The (10-2) surface of Sc3SnTe9 (P1) was studied in ML-r²SCAN+rVV10, where its surface energy σ equals 0.33 J m-2.

an YCo2In(100) slab (No. 225) was studied in an ML model of the study of adsorption in HSE06+D4 (starting from r²SCAN's structures), where its E_ads(S) from HSE06+D4 equals -3.29 eV.